YCsSe2 [#194], at 300 K by ML-DFT-r2SCAN -> isotopically pure lattice thermal conductivity 3.1 W/mK
I4/mcm W5Si3(100) on P63/m Si3N4(10-10) by ML-r²SCAN+rVV10 with HSE06 band edges (remark: this method failed a lab check) -> barrier height Φ_Bn 3.5 eV
amorphous Hf55Lu36Sb9 oxynitride with 17% N by ML-r²SCAN+rVV10 (remark: a learned potential made the glass) -> volumetric mass density 9.3 g/cc
1L-WS2 with a La0.6Hf0.4O2.3 overlayer by ML-r²SCAN with hybrid band edges (remark: a learned potential made the glass; this method failed a lab check) -> electron injection barrier 2.9 eV
In0.25Al0.75P/Si0.125Ge0.875 on Si(110) by ML-HSE06 with spin–orbit coupling (remark: this method failed a lab check) -> electron barrier from In0.25Al0.75P into Si0.125Ge0.875 0.1 eV
Ga [Fd-3m], dilute Mg solute by ML-DFT-r2SCAN -> dissolution energy from the elemental solute 0.2 eV
Mn2LiRbSe3 [#15] by ML-DFT-r2SCAN -> hole effective mass 3.1 m₀
Ge(110) with an YB2 overlayer by ML-r²SCAN with HSE06 band edges (remark: this method failed a lab check) -> barrier height Φ_Bn 0.5 eV